- CaNi₆Sb₃As (P6̄m2): ML-r2SCAN meta-GGA interband ε2 (5 eV) 8.7
- Sc₂WRu₅Si₂ (P4/mbm): ML-r2SCAN meta-GGA daylight through a 10 nm film 13.7 %